These calculated values have been blurred a little, so none is exact.

Using approximate HSE, we find that the E_bind for neutral pair from neutral constituents (energy released on pairing) for C on Si's site next to Ti on Si's site in β-Si3N4 (P63/m) is about 0.16 eV.
Within approximate HSE, the E_bind for neutral pair from neutral constituents (energy released on pairing) for an oxygen vacancy paired with nitrogen incorporated on the oxygen sublattice in IGZO (P2/m, ordered alloy) comes to about 1.17 eV.
Checked the approximate HSE E_bind for neutral pair from neutral constituents (energy released on pairing) for a vacancy of Si next to a vacancy of Si in zinc-blende SiGe (F-43m, an ordered alloy) (remark: v_Si–v_Si(0) can rearrange into a lower defect; v_Si–v_Si can rearrange into a lower defect) and got about 0.64 eV.
The table lists the approximate HSE E_bind for neutral pair from neutral constituents (energy released on pairing) for C on N's site next to interstitial F in wurtzite GaN (P63mc) (remark: C_N–F_i can rearrange into a lower defect; F_i can rearrange into a lower defect) as about 2.05 eV.
Next is germanium at a substitutional site paired with arsenic at a substitutional site in diamond (carbon), where approximate HSE puts the E_bind for neutral pair from neutral constituents (energy released on pairing) at -2.31 eV.
Method: approximate HSE; property: E_bind for neutral pair from neutral constituents (energy released on pairing); structure: a zinc vacancy paired with gallium incorporated on the zinc sublattice in B4 zinc oxide; value: about 2.65 eV.
